Output of a DFT surrogate for known or invented materials (not first-principles results):

Within ML-r2SCAN, a (1 0 -3)-oriented Ca4Nb2O9 surface in P2_1/c (from the bulk band edges) is found to have an ionization potential (IP) of 6.5 eV. a (0 0 1)-oriented Zn2OS surface in I-42d (from the bulk band edges) was studied in ML-r2SCAN+rVV10, where its ionization potential (IP) equals 5.7 eV. Within ML-r2SCAN, a (0 0 1)-oriented InWO4 surface in P-1 (from the bulk band edges) is found to have an ionization potential (IP) of 5.5 eV. a (1 0 0)-oriented sulfur(IV) oxide surface in P-1 (from the bulk band edges) was studied in ML-r2SCAN+rVV10, where its ionization potential (IP) equals 7.6 eV. Within ML-HSE06, the (01-12) surface of MnSiN2 in R-3m (from the bulk band edges) is found to have an ionization potential (IP) of 4.8 eV. Within ML-HSE06, a (1 0 0)-oriented SrZnCo2F8 surface in Cmcm (from the bulk band edges) is found to have an ionization potential (IP) of 7.4 eV. Within ML-r2SCAN, a (01-15)-oriented NiCr2GeO6 surface in R3 (from the bulk band edges) is found to have an ionization potential (IP) of 6.6 eV. Within ML-r2SCAN, a (1 1 1)-oriented PdP2O6 surface in Pmna (from the bulk band edges) is found to have an ionization potential (IP) of 8.1 eV. Within ML-r2SCAN+rVV10, a (0 1 1)-oriented KAuTe surface in Pmma (from the bulk band edges) is found to have an ionization potential (IP) of 4.2 eV. a (0 1 0)-oriented C12H12CdBr2N6 surface in P-1 (from the bulk band edges) was studied in ML-r2SCAN+rVV10, where its ionization potential (IP) equals 6.1 eV. Within ML-r2SCAN, the (10-10) surface of Ba7Sn(BSe3)6 in R-3 (from the bulk band edges) is found to have an ionization potential (IP) of 5.1 eV. Within ML-HSE06, a (11-20)-oriented CuPtF6 surface in R-3 (from the bulk band edges) is found to have an ionization potential (IP) of 9.8 eV.